Estimates, from a fitted model

Columns: ML-estimated volume per atom [Å³/atom]; ML-estimated θ_D [K]; ML-estimated heat of formation [eV/atom]; ML-estimated Young's modulus [gigapascals]; ML-estimated bulk modulus B [GPa]
C$_8$CrK$_7$N$_{10}$ = 20, 223, -0.29, 18.3, 18.3
CuIn$_{0.69}$Ga$_{0.31}$Te$_2$ [I$\bar{4}$2d, tetragonal] = 29, 203, -0.34, 56, 45.0
Dy$_2$Ni$_{1.94}$Pt$_{0.06}$Al = 18.8, 276, -0.55, 107, 87
C$_{12}$H$_4$ClI$_3$O$_2$S$_4$ = 17.2, 187, 0.08, 14.5, 11.0
AsF$_5$N$_2$OSiTe$_2$ = 18.1, 201, -1.55, 27.0, 19.3
Ru$_2$Ti$_3$ = 14.9, 436, -0.59, 234, 198
Ca5As3H = 23, 323, -1.19, 79, 50
Co$_{0.15}$Mn$_{0.85}$S = 19.2, 305, -0.91, 70, 63
HfNa$_6$Sb$_4$ = 29, 202, -0.55, 34.1, 25.0
C$_{10}$F$_2$O$_{10}$SnW$_2$ = 16.9, 220, -0.92, 23.8, 17.4
La$_{0.67}$Sc$_{0.33}$H$_3$ = 10.2, 446, -0.58, 113, 71
C$_6$H$_4$S$_{3.3}$Se$_{0.7}$ = 14.5, 209, 0.19, 12.5, 9.7
Mg$_{0.09}$Mn$_{2.91}$SbAs$_{0.91}$ = 17.6, 268, -0.25, 86, 60
Ho$_{0.98}$Y$_{0.02}$FeO$_3$ = 11.2, 485, -2.87, 226, 187
Ge$_2$Mn$_2$Nd [I4/mmm, tetragonal] = 18.3, 337, -0.57, 138, 88
Ir$_2$Sb = 16.7, 232, -0.07, 179, 214